Calculated results with some random noise added

Crystal; Space group; Case; Functional; Remark; Result
monoclinic ZrO2; P21/c; Ca on Zr's site next to Si on Zr's site; approximate HSE06; -; E_b ((Ca_Zr–Si_Zr)^-2 formed from Ca_Zr^-2 + Si_Zr^0, energy cost of separating the pair) 0.41 eV
AlN (aluminum nitride); -; Ga atom occupying an Al lattice site next to a C atom occupying a N lattice site; approximate HSE06; -; E_b (Fermi level at the conduction band minimum, energy cost of separating the pair) 0.64 eV
β-Ga2O3; C2/m; O self-interstitial next to H in an interstitial position; approximate HSE06; the host may rearrange around H_i–O_i(0); E_b (neutral defects, energy cost of separating the pair) 1.48 eV
sapphire (Al2O3); -; missing Al atom next to a F atom occupying an O lattice site; approximate HSE06; "F_O–v_Al(+3) can rearrange into a lower defect; the host may rearrange around F_O–v_Al(+3); v_Al(+2) can rearrange into a lower defect; the host may rearrange around v_Al(+2); v_Al can rearrange into a lower defect"; E_b ((F_O–v_Al)^+3 formed from F_O^+1 + v_Al^+2, energy cost of separating the pair) 0.39 eV
C; Fd-3m; Sn on C's site next to Sn on C's site; approximate HSE06; Sn_C–Sn_C(-2) may not be converged; E_b ((Sn_C–Sn_C)^-2 formed from Sn_C^0 + Sn_C^0 + 2 e⁻, energy cost of separating the pair) -2.96 eV
ZnO (zinc oxide); -; H in an interstitial position next to a Si atom occupying a Zn lattice site; approximate HSE06; -; E_b ((Si_Zn–H_i)^+1 formed from Si_Zn^+2 + H_i^+1 + 2 e⁻, energy cost of separating the pair) -0.18 eV
m-HfO2; -; missing O atom next to a S atom occupying an O lattice site; approximate HSE06; a level of S_O–v_O may be missing; E_b (neutral defects, energy cost of separating the pair) 0.05 eV
monoclinic HfZrO4 (hafnium zirconium oxide); Pc; Y atom occupying a Hf lattice site next to a Sr atom occupying a Hf lattice site, ordered arrangement of the alloy atoms; approximate HSE06; "the host may rearrange around Sr_Hf–Y_Hf(+2); the host may rearrange around Sr_Hf(+2)"; E_b ((Sr_Hf–Y_Hf)^+2 formed from Sr_Hf^+2 + Y_Hf^0, energy cost of separating the pair) -0.46 eV